Values estimated by a neural network for materials that may not exist:

When CsInGeCl6 (No. 149) is calculated with ML-r2SCAN+rVV10 shifted to the HSE06 gap, the efficiency of an ideal solar cell 0.5 μm thick by direct absorption is 0.0 %.